Estimates, from a fitted model

Columns: ML-estimated atomic volume Ω [Å³ per atom]; ML-estimated bulk modulus K [GPa]
PrAl3Tl4O12 (praseodymium aluminum thallium oxide) = 11.92 172
OI3 = 33.9 10.9
TmP (thulium phosphide) = 21.8 99
K3SeNO3 = 18.97 25.8
CuPbS2O6 = 13.99 40.5
Cs2AgYb3Se6 (cesium silver ytterbium selenide) = 29.1 41.8
YSr2S3O6 = 15.71 66
Ga2O10Rb2Si3 = 14.99 53
Cs2Sr2Be3F12 (cesium strontium beryllium fluoride) = 15.73 32.2
CeZr10Sb4 (Pnma) = 23.1 96
TmCo3B (thulium cobalt boride) = 12.10 175
Cs2KCoBi6C6 = 28.2 30.1
EuTaTe3.96Se0.04 = 30.5 34.8
BaIrAs2 (barium iridium arsenide) (P4/nmm, No. 129) = 23.4 77
Sr0.98Eu0.02 intermetallic = 56.2 11.9
CsTmSnS4 (cesium thulium tin sulfide) = 28.7 26.7
Ge2Hg6O7 (C2/m) = 17.18 58
Cr2NiH4O9 = 10.66 40.5
Rb5Br9 = 38.7 11.5
H5Ag2C2MoN5O5 = 11.38 24.0
NaGd(MoO4)2 = 13.61 80
LaTa3H18C2Te = 10.46 31.2
DyCd3 intermetallic (P-3c1, No. 165) = 23.1 63
TaTlPClO6 = 15.95 48.6